Estimated by a model fitted to DFT

Task: estimate the ML-r2SCAN+rVV10 result for palladium monogermanide (011) (Pnma) on a tin(110) (I4₁/amd) substrate.
Answer: work of separation 1.5 J/m²

Q: What does ML-r2SCAN+rVV10 give for Fd-3m Ti2C(111) on Imm2 Cu2GeTe3(101)?
A: The work of separation is 3 J/m².

Q: What does ML-r2SCAN+rVV10 give for sodium(110) (Im3̄m) on a Ta₃Al₂C(110) (P4₁32) substrate?
A: The work of separation is 1.4 J/m².

Q: What does ML-r2SCAN+rVV10 give for LaPt₂(111) (Fd3̄m) on a CuAu₃(100) (Pm3̄m) substrate?
A: The work of separation is 2.9 J/m².